* LaBi$_{3}$S$_{8}$ (Cm), T/K = 300: ML-r²SCAN κ$_{lat}$ without phonon-isotope scattering 1.12 W m-1 K-1
* NaPr2OsO6 (P21/c), at 300 K: ML-r²SCAN κ$_{lat}$ without phonon-isotope scattering 3.5 W m-1 K-1
* Ga$_{3}$AsTeS$_{2}$ (Cm), T/K = 300: ML-r2SCAN+rVV10 κ$_{lat}$ without phonon-isotope scattering 8.7 W m-1 K-1
* SrCdB5O9Cl·H2O (P1), at 300 K: ML-r²SCAN κ$_{lat}$ without phonon-isotope scattering 2.20 W m-1 K-1
* Sb$_{2}$MnTe$_{4}$ (C2/m), T/K = 300: ML-r²SCAN κ$_{lat}$ without phonon-isotope scattering 1.06 W m-1 K-1
* Sr$_{2}$Zn$_{2}$GaSnAs$_{5}$ (Cm), T/K = 300: ML-r²SCAN κ$_{lat}$ without phonon-isotope scattering 1.68 W m-1 K-1
* MgBe4S5 (Imm2): ML-r2SCAN+rVV10 lattice contribution to the thermal conductivity at 300 K (directional average, single isotope per element, r2SCAN + BTE) 36 W m-1 K-1
* RbAlGeO$_{4}$ (Pna2$_{1}$), T/K = 300: ML-r²SCAN κ$_{lat}$ without phonon-isotope scattering 1.41 W m-1 K-1
* AgCd$_{2}$AlTe$_{4}$ (P-1), T/K = 300: ML-r2SCAN+rVV10 κ$_{lat}$ without phonon-isotope scattering 1.43 W m-1 K-1
* Ba$_{3}$Ca$_{3}$Bi$_{2}$N$_{2}$ (P6$_{3}$/mmc), T/K = 300: ML-r2SCAN+rVV10 κ$_{lat}$ without phonon-isotope scattering 1.69 W m-1 K-1
* KGaAl$_{2}$SnAs$_{4}$ (P-1): ML-r2SCAN+rVV10 lattice contribution to the thermal conductivity at 300 K (directional average, single isotope per element, r2SCAN + BTE) 3.6 W m-1 K-1
* Ca$_{3}$Ti$_{2}$O$_{7}$ (I4/mmm): ML-r²SCAN lattice contribution to the thermal conductivity at 300 K (directional average, single isotope per element, r2SCAN + BTE) 3.7 W m-1 K-1
* CaMgHgO3 (P6_3/mmc): ML-r²SCAN lattice contribution to the thermal conductivity at 300 K (directional average, single isotope per element, r2SCAN + BTE) 14.1 W m-1 K-1
* CaMoO2 (F-43m): ML-r²SCAN lattice contribution to the thermal conductivity at 300 K (directional average, single isotope per element, r2SCAN + BTE) 15.5 W m-1 K-1
* CsKAgNbS4 (Fdd2), at 300 K: ML-r2SCAN+rVV10 κ$_{lat}$ without phonon-isotope scattering 0.36 W m-1 K-1
* Cu$_{2}$CdSiTe$_{3}$Ge (Cm), T/K = 300: ML-r2SCAN+rVV10 κ$_{lat}$ without phonon-isotope scattering 4.2 W m-1 K-1
* ZnGeO2 (P212121), at 300 K: ML-r²SCAN κ$_{lat}$ without phonon-isotope scattering 2.45 W m-1 K-1
* NaBiSSe (R3m), temperature: 300: ML-r2SCAN+rVV10 lattice contribution to the thermal conductivity at 300 K (directional average, single isotope per element, r2SCAN + BTE) 1.59 W m-1 K-1
* Cs$_{3}$YBi$_{2}$S$_{6}$ (C2/m), T/K = 300: ML-r²SCAN κ$_{lat}$ without phonon-isotope scattering 1.23 W m-1 K-1
* Ba$_{4}$Hf$_{3}$Cr$_{4}$RuO$_{24}$ (P2$_{1}$), T/K = 300: ML-r²SCAN κ$_{lat}$ without phonon-isotope scattering 0.93 W m-1 K-1
* LiNbF2 (P63/mmc), temperature: 300: ML-r²SCAN lattice contribution to the thermal conductivity at 300 K (directional average, single isotope per element, r2SCAN + BTE) 7.3 W m-1 K-1
* LaCuO$_{2}$ (Pnma): ML-r²SCAN lattice contribution to the thermal conductivity at 300 K (directional average, single isotope per element, r2SCAN + BTE) 4.3 W m-1 K-1
* Ca$_{5}$(AsO$_{4}$)$_{3}$Br (P6$_{3}$/m), T/K = 300: ML-r²SCAN κ$_{lat}$ without phonon-isotope scattering 1.12 W m-1 K-1
* Ba3MgGe2O8 (C2/c), at 300 K: ML-r²SCAN κ$_{lat}$ without phonon-isotope scattering 1.52 W m-1 K-1
* Ba$_{8}$Ti$_{4}$InGa$_{3}$Te$_{20}$ (P-1), T/K = 300: ML-r2SCAN+rVV10 κ$_{lat}$ without phonon-isotope scattering 0.50 W m-1 K-1
* Cs$_{2}$TeSe$_{2}$ (Cmc2$_{1}$), T/K = 300: ML-r2SCAN+rVV10 κ$_{lat}$ without phonon-isotope scattering 0.56 W m-1 K-1
* Mg$_{4}$Te$_{3}$S (P4$_{1}$2$_{1}$2), T/K = 300: ML-r2SCAN+rVV10 κ$_{lat}$ without phonon-isotope scattering 5.3 W m-1 K-1
* CuZnAuSiTe$_{4}$ (I-4): ML-r2SCAN+rVV10 lattice contribution to the thermal conductivity at 300 K (directional average, single isotope per element, r2SCAN + BTE) 0.90 W m-1 K-1
* CaCr$_{2}$SnO$_{6}$ (R3), T/K = 300: ML-r2SCAN+U κ$_{lat}$ without phonon-isotope scattering 14.6 W m-1 K-1
* MgZr$_{3}$Al$_{4}$S$_{13}$ (P-3m1), T/K = 300: ML-r2SCAN+rVV10 κ$_{lat}$ without phonon-isotope scattering 7.5 W m-1 K-1
* TbH3 (Pmmn): ML-r²SCAN lattice contribution to the thermal conductivity at 300 K (directional average, single isotope per element, r2SCAN + BTE) 14.0 W m-1 K-1
* InO (P4$_{1}$2$_{1}$2), T/K = 300: ML-r²SCAN κ$_{lat}$ without phonon-isotope scattering 9.6 W m-1 K-1